Surrogate-model predictions

Compound  Symmetry  Case  Theory  Migration barrier [eV]
SnO  P4/nmm  Pt migration by the interstitial mechanism, tetragonal, charge +2  ML-predicted r²SCAN  1.15
diamond-cubic carbon  -  Br interstitial migration, q = +3  ML-HSE  5.05
YOF  R-3m  Na migration by the vacancy mechanism, rhombohedral, on Y's site, paired with a vacancy of Y, charge -5  ML-predicted r²SCAN  2.55
3C-silicon carbide  -  C-vacancy-assisted migration of C-site Li, q = +1  ML-estimated r²SCAN  4.69
zircon-type ZrSiO$_4$  -  As interstitial migration, q = +5  estimated r²SCAN  1.38
zinc-blende gallium(III) phosphide  -  Be interstitial migration, q = 0  ML-estimated r²SCAN  0.81
β-gallium(III) oxide  -  vanadium interstitial migration, q = +2  estimated HSE  1
HfZrO4  Pc  B migration by the interstitial mechanism, ordered ferroelectric, charge +1  ML-r²SCAN  1.31
HfO2  P21/c  P migration by the interstitial mechanism, monoclinic, charge +1  ML-predicted r²SCAN  2.31
rutile germania  -  In interstitial migration, q = +1  ML-estimated r²SCAN  0.74
zinc-blende boron nitride  -  Pt interstitial migration, q = +2  ML-r²SCAN  2.47
wurtzite beryllia  -  Zr interstitial migration, q = 0  ML-estimated r²SCAN  1.55